| formula | symmetry | method | result |
|---|---|---|---|
| Nb4ScS8 | P63/mmc | ML-r2SCAN meta-GGA | plasma frequency 1.7 eV |
| ScFe6Si4 | P-6m2 | ML-r2SCAN meta-GGA | plasma frequency 1.8 eV |
| TaNb2Zn | P4mm | ML-r2SCAN meta-GGA | plasma frequency 5.1 eV |
| Mo5As2P4 | R3m | ML-r2SCAN meta-GGA | plasma frequency 2.0 eV |
| Sr2Zn2In | Immm | ML-r2SCAN meta-GGA | plasma frequency 4.0 eV |
| Sc3TiIr4 | P4/mmm | ML-r2SCAN meta-GGA | plasma frequency 4.5 eV |
| Lu2ScZn9 | R3 | ML-r2SCAN meta-GGA | plasma frequency 4.1 eV |
| Ba2Mn9ZnGa2Sn4 | P3m1 | ML-r2SCAN, from the Fermi surface | mean plasma frequency 2.0 eV |